Estimated by a model fitted to DFT

According to surrogate r2SCAN+rVV10, a film of CoGa(111) on Nb(111) has a work per unit area to separate the interface into two free surfaces of 4.67 J/m2.
At the surrogate r2SCAN+rVV10 level, Rh(001) on rock salt-structured NaCl(001) (remark: this method failed a lab check: a work of adhesion's change between two substrates) shows a reversible work per unit area to separate the interface into two free surfaces of 0.6 J/m2.
At the surrogate r2SCAN+rVV10 level, a film of Cu₃Au(100) on TiW(111) [bcc (111)] shows a work per unit area to separate the interface into two free surfaces of 4.07 J/m2.
At the surrogate r2SCAN+rVV10 level, a film of Fe₃O₄(100) on ScNi₂(111) shows a work per unit area to separate the interface into two free surfaces of 2.85 J/m2.
According to surrogate r2SCAN+rVV10, Cd(0001) on Y2Si2O7(110) (thortveitite structure) (remark: this method failed a lab check: a work of adhesion's change between two substrates) has a reversible work per unit area to separate the interface into two free surfaces of 0.56 J/m2.
According to surrogate r2SCAN+rVV10, R-3m CaUO4(01-12) on P63mc ZnS(10-10) [4H polytype] has a work per unit area to separate the interface into two free surfaces of 0.79 J/m2.
At the surrogate r2SCAN+rVV10 level, a film of Nb₅N₆(101̄0) on WN(101̄0) shows a work per unit area to separate the interface into two free surfaces of 2.63 J/m2.
According to surrogate r2SCAN+rVV10, Cu₃Au(111) on cubic perovskite-structured SrMoO₃(110) (remark: this method has passed no lab check, and failed one on pairs that react) has a reversible work per unit area to separate the interface into two free surfaces of 1.42 J/m2.
At the surrogate r2SCAN+rVV10 level, a film of Hf₂Si(001) on BaSnO₃(100) (remark: this method failed a lab check: work of separation) shows a work per unit area to separate the interface into two free surfaces of 3.62 J/m2.
At the surrogate r2SCAN+rVV10 level, Pd(001) on spinel-structured ZnAl₂O₄(001) (remark: this method failed a lab check: a work of adhesion's change between two substrates) shows a reversible work per unit area to separate the interface into two free surfaces of 1.2 J/m2.
At the surrogate r2SCAN+rVV10 level, a film of CoPt(101) on TlBiS₂(101̄4) (remark: this method failed a lab check: work of separation) shows a work per unit area to separate the interface into two free surfaces of 1.76 J/m2.
At the surrogate r2SCAN+rVV10 level, a film of Ni₃Si(111) on Mg₂PN₃(100) (remark: this method failed a lab check: work of separation) shows a work per unit area to separate the interface into two free surfaces of 1.46 J/m2.